hafnium(IV) carbide (HfC) (Ama2, #40) | ML-PBEsol with spin–orbit coupling | room-temperature resistivity 18 μΩ cm
BaSn (Cmcm) | ML-GGA-PBEsol | room-temperature resistivity 62 μΩ cm
W2Rh6H (Fm-3m) | ML-GGA-PBEsol | room-temperature resistivity 17 μΩ cm
GdYP4 (C2/m, #12) | ML-GGA-PBEsol | room-temperature resistivity 37 μΩ cm
ScNi4B (P6/mmm, #191) | ML-r²SCAN | room-temperature resistivity 18 μΩ cm
D022 NbGa3 | ML-PBEsol with spin–orbit coupling | room-temperature resistivity 27 μΩ cm
CaMgCuGa (P6/m, #175) | ML-r²SCAN | room-temperature resistivity 27 μΩ cm
ScNi2Zn3 (P6/mmm, #191) | ML-r²SCAN | room-temperature resistivity 18 μΩ cm
Pr2ScAl2Si3 (P21/c, #14) | ML-r²SCAN | room-temperature resistivity 44 μΩ cm
Y4NiS3 (R-3m, #166) | ML-r²SCAN | room-temperature resistivity 65 μΩ cm
Ta10CoSi8 (Pnnm, #58) | ML-PBEsol with spin–orbit coupling | room-temperature resistivity 121 μΩ cm
CaPtSi3 (I4mm, #107) | ML-r²SCAN | room-temperature resistivity 23 μΩ cm
YAg3Al2 (P63/mmc, #194) | ML-r²SCAN | room-temperature resistivity 17 μΩ cm
Y5CSe4 (I4/m, #87) | ML-r²SCAN | room-temperature resistivity 35 μΩ cm
BaAu4 (I4/mmm, #139) | ML-r²SCAN | room-temperature resistivity 24 μΩ cm
MgAg8Ga2 (C2/m) | ML-GGA-PBEsol | room-temperature resistivity 7 μΩ cm
YCu2Si2 (I4/mmm, #139) | ML-r²SCAN | room-temperature resistivity 9 μΩ cm
BaHoCd2Cu13 (P6/mmm, #191) | ML-r²SCAN | room-temperature resistivity 16 μΩ cm
Ca5V3Co2O15 (Pm-3m, #221) | ML-GGA-PBEsol | room-temperature resistivity 50 μΩ cm
PdScAlTe5 (P3m1, #156) | ML-GGA-PBEsol | room-temperature resistivity 77 μΩ cm
Ta4GaC3 (P63/mmc, #194) | ML-r²SCAN | room-temperature resistivity 35 μΩ cm
ThTa2Si2 (I4/mmm, #139) | ML-GGA-PBEsol | room-temperature resistivity 19 μΩ cm
ScC2Si2 (I4/mmm, #139) | ML-r²SCAN | room-temperature resistivity 16 μΩ cm
TaRhIr2 (P4/mmm, #123) | ML-GGA-PBEsol | room-temperature resistivity 9 μΩ cm